Estimated by a model fitted to DFT

tetragonal NbTe4(100) on L12 HfIr3(111) was studied in surrogate r2SCAN+rVV10, where its ideal work of separation equals 2.1 J/m². Pnma FeB(001) on P42/mnm Ti2N(111) was studied in surrogate r2SCAN+rVV10, where its ideal work of separation equals 4.3 J/m². Within surrogate r2SCAN+rVV10, hexagonal Cr2AlC(0001) on hexagonal Nb2AlC(0001) is found to have an ideal work of separation of 5.7 J/m². monoclinic Sc2Si2O7(010) on hexagonal ZnO(0001)A was studied in surrogate r2SCAN+rVV10, where its ideal work of separation equals 1.8 J/m². Within surrogate r2SCAN+rVV10, F-43m ZnS(110) on R-3m Sr3P2O8(01-15) is found to have an ideal work of separation of 0.7 J/m². Within surrogate r2SCAN+rVV10, fcc Ag(110) on monoclinic TaSb2(001) is found to have an ideal work of separation of 2 J/m². Within surrogate r2SCAN+rVV10, NbO(110) (niobium monoxide structure) covered by Ru(0001) (remark: this method has passed no lab check, and failed one on pairs that react) is found to have an ideal work of separation of 3.7 J/m². LaOBr(001) (matlockite structure) covered by Rh(001) was studied in surrogate r2SCAN+rVV10 (remark: this method failed a lab check: a work of adhesion's change between two substrates), where its ideal work of separation equals 0.8 J/m². trigonal Ta2C(01-11) on fcc Pd(100) was studied in surrogate r2SCAN+rVV10, where its ideal work of separation equals 4.4 J/m². Within surrogate r2SCAN+rVV10, fcc Pd(110) on cubic ZrMo2(110) is found to have an ideal work of separation of 5.4 J/m². orthorhombic PdSi(111) on orthorhombic Fe3Al2Si4(001) was studied in surrogate r2SCAN+rVV10, where its ideal work of separation equals 3.8 J/m². cubic Ge(110) on orthorhombic ZnGeN2(010) was studied in surrogate r2SCAN+rVV10, where its ideal work of separation equals 2.1 J/m².